Surrogate-model predictions

[estimated HSE06] monoclinic HfO2, F on O's site next to P on Hf's site (remark: shallow levels aren't counted): E_C − ε(-2/-4) = 0.33 eV